Task: estimate the ML-r2SCAN+rVV10 result for BL LuSI (remark: this method failed a lab check).
Answer: work of separation 0.221 J/m²

Q: What does an ML model of a learned potential give for Si0.52Al0.42La0.06OxNy glass (N/(N+O) = 0.08)?
A: The density is 2.83 g/cm³.

Task: estimate the ML-r2SCAN+rVV10 result for RuAl(110) on SiO2(101) (α-cristobalite structure) (remark: this method failed a lab check).
Answer: work of separation 0.30 J/m²

Task: estimate the ML-DFT (r2SCAN) result for a crystalline NbTaC2 gate on amorphous HfO2 (remark: a learned potential made the glass; this method failed a lab check).
Answer: effective work function 4.00 eV

Task: estimate the ML-DFT (r2SCAN) result for FrCsSrF4 (space group P222) (T = 300 K).
Answer: isotopically pure lattice thermal conductivity 0.79 W/(m K)

Q: What does ML-hybrid DFT (HSE06) give for Rb2TlSn2Br7 (space group R3)?
A: The estimated band gap is 2.17 eV.

Task: estimate the ML-r2SCAN+rVV10 result for BL MnGeSe3 (remark: this method failed a lab check).
Answer: work of separation 0.295 J/m²

Q: What does ML-r2SCAN+rVV10 give for the (1 0 0) surface of Sr3Au4Ge4 (space group C2/m)?
A: The work function is 3.50 eV.